# Predictions of a model fitted to DFT

* interface between Bi(0001) and Sr-ended SrZrO₃(101): ML-r²SCAN+rVV10 with HSE06 band edges electron barrier 2.9 eV
* Mg(0001) deposited on La₃TaO₇(100): ML-r²SCAN+rVV10 with HSE06 band edges (remark: this method failed a lab check) electron barrier 1.6 eV
* triclinic CsLaCdTe₃ (space group P1̄, No. 2), at 300 K: ML-r²SCAN+rVV10 isotopically pure lattice thermal conductivity 0.7 W/(m K)
* tetragonal W₈SnBi (space group I4mm, No. 107): ML-r²SCAN+rVV10 plasma frequency 3.7 eV
* (HfO₂)₀.₉₇(ZrO₂)₀.₀₃ glass: ML-r²SCAN+rVV10 (remark: a learned potential made the glass) Young's modulus 152 GPa
* Pd deposited on Ge(111): ML-r²SCAN with HSE06 band edges (remark: this method failed a lab check) electron barrier 0.7 eV
* monoclinic CdB₁₂H₁₂ (space group Cc, No. 9): ML-DFT (r2SCAN) hole mass 4 m_e
* Ge₂₉P₁₃S₅₈ glass: ML-r²SCAN with HSE06's shift (remark: a learned potential made the glass; this method failed a lab check) estimated Tauc gap 2.0 eV
* AlAsSe (space group Pnma), (100) surface: an ML model of the study of adsorption in HSE06 (starting from r²SCAN's structures) adsorption energy of H by HSE06 1.2 eV
* Cu2AgGe2Ir (space group P21): ML-PBEsol with spin–orbit coupling phonon-limited resistivity at 300 K 36 μΩ cm
* cubic Sc₃GaN₄ (space group Pm3̄m, No. 221), (100) surface: ML-RPBE adsorption energy of CO by RPBE -0.9 eV
* tetragonal Ag₂InAlTe₄ (space group I4̄, No. 82), at 300 K: ML-r²SCAN+rVV10 isotopically pure lattice thermal conductivity 1.4 W/(m K)
* cubic BaHg₃Fe₂Ru₂O₁₂ (space group Pn3̄, No. 201): ML-r²SCAN+rVV10 bulk modulus 188 GPa
* RbTbS₂(101̄4) on top of CuRhO₂(112̄0): ML-r²SCAN+rVV10 with HSE06 band edges (remark: 4f levels left out) valence offset (film less substrate) -0.5 eV
* hexagonal FeSr₂Si (space group P6₃/mmc, No. 194), (213̄0) surface: ML-DFT (r2SCAN) surface energy 0.6 J/m2
* tetragonal Pd₄Cu₃In (space group I4/mmm, No. 139), (001) surface: ML-RPBE adsorption energy of O by RPBE 1.3 eV
* Mn9Co14Ge15 (space group P-3m1): ML-DFT (r2SCAN) shear modulus 75 GPa
* CdS/AlAs0.125Sb0.875 on Al0.5625Ga0.4375Sb(001): ML-HSE06 with spin–orbit coupling (remark: this method failed a lab check) electron barrier from the first layer into the second 1.1 eV
* tetragonal Ca₃Mg₂Ti₂Hg₉ (space group I4/mmm, No. 139): ML-DFT (r2SCAN) bulk modulus 58 GPa
* rhombohedral ZnAs₂Br₂ (space group R3̄m, No. 166): ML-HSE06+D3 estimated band gap 1.9 eV
* orthorhombic Y₆Ru₅Cu (space group Cmmm, No. 65): ML-DFT (r2SCAN) shear modulus 46 GPa
* InGa3N4 (space group Cm), O on N's site: ML-hybrid DFT (HSE06) (remark: further charges may be stable) transition level above valence band (+1/0) 2.2 eV
* orthorhombic dinickel nitride (Ni₂N) (space group Pnnm, No. 58), (100) surface: ML-DFT (r2SCAN) work function 5.3 eV
* I-42m Cu2HgSiTe4(110) on P212121 BaSiO3(001), fit 2: ML-r²SCAN+rVV10 with HSE06 band edges valence offset (film less substrate) 2.8 eV
* Al6Ag2TeP4S3 (space group Cc), P on Te's site: ML-r²SCAN+rVV10 with HSE06 band edges (remark: further charges may be stable) transition level above valence band (+1/0) 0.1 eV
* (Sc₂O₃)₀.₄₉₅(Al₂O₃)₀.₃₃₉(SiO₂)₀.₁₆₅ glass: an ML model of a learned potential density 3.4 g/cm³
* monoclinic Na₂Cu₂MgZnO₄ (space group Pm, No. 6): ML-DFT (r2SCAN) electronic permittivity by r2SCAN 3.9
* tetragonal ErOBr (space group P4/ncc, No. 130): ML-hybrid DFT (HSE06) (remark: 4f levels left out) estimated band gap 5.6 eV
* rhombohedral Ho₆IrO₁₂ (space group R3̄, No. 148), (0001) surface: ML-DFT (r2SCAN) adsorption energy of OH by r2SCAN 1.0 eV
* Sb(0001) on MgGa2O4(001) (spinel structure): ML-r²SCAN+rVV10 with HSE06 band edges electron barrier 1.9 eV
* orthorhombic C₃H₁₀CdCl₂O₂Te (space group Pna2₁, No. 33): ML-r²SCAN+rVV10 hole mass 4 m_e
* monoclinic La₄Y₂Te₃O₁₈ (space group Pm, No. 6): ML-hybrid DFT (HSE06) electronic permittivity 3.7